Surrogate-model predictions

Formula & Symmetry & System & Theory & Result \\
\hline
wurtzite GaN & P6_3mc, No. 186 & C atom occupying a Ga lattice site neighboring a vanadium interstitial & surrogate HSE06 & binding energy (positive if they attract) (C_Ga(+1) + vanadium_i(0) → C_Ga–vanadium_i(+1)) 2.21 eV \\
monoclinic ZrO2 & - & interstitial Co next to interstitial Zr & ML-estimated HSE06 & pair binding energy (Co_i(-1) + Zr_i(0) → Co_i–Zr_i(-1)) 1 eV \\